RhTa₃ [Pm3̄n]
functional: ML-r²SCAN
elastic constant (C12): 117 GPa

Au₂Ru₉Zn₄Mn₁₅ [I2₁3]
functional: ML-r²SCAN
daylight through a 10 nm film: 16 %

AlBa₃As₃ [Pnma]
functional: ML-r2SCAN+rVV10
hole mass (along c): 1.7 m_e

Be₂Y₂SiO₇ [P4̄2₁m], (101) facet
functional: ML-r²SCAN
filled surface states above valence top: 0.9 eV

GaLi₂BO₄ [I4̄]
functional: ML-r²SCAN
distance to the next valence band: 0.16 eV

U₂SiSnH₁₀Cl₁₀ [P1̄]
functional: ML-r2SCAN+rVV10
formation energy with spin-orbit coupling: -1.0 eV/atom

La₃C₃S [Cm]
functional: ML-r²SCAN
hydrostatic bulk modulus: 71 GPa

LaGaV3 [I4mm]
functional: ML-r²SCAN
universal anisotropy index: 0.9

PdNiSc₃YbSr [I4/mmm]
functional: ML-r²SCAN
rms Fermi velocity: 2.2 ×10⁵ m/s

PtNd₂BaO₅ [P4/mbm]
functional: ML-r2SCAN shifted to the HSE06 gap
efficiency of an ideal solar cell 0.5 μm thick by direct absorption: 0 %

TiFeIrGa [F-43m]
functional: ML-r²SCAN
isochoric specific heat at 298 K: 0.25 J/(g K)

C₇H₅NO₅Ti [P1̄]
functional: ML-r2SCAN + spin-orbit coupling
valence spin splitting: 0.0 meV

IrNi₂Zr [I4̄m2]
functional: ML-r²SCAN
elastic constant (C12): 187 GPa

ScIn₂BRh₄ [P1̄]
functional: ML-r²SCAN
reflectance (550 nm): 49 %

monoclinic Ta₂O₅(100) deposited on cubic ZnSe(110)
functional: ML-r2SCAN+rVV10
interface dipole: -0.2 eV

Ni₂USi₂ [I4/mmm]
functional: ML-r²SCAN
interband ε2 (0.5 eV): 55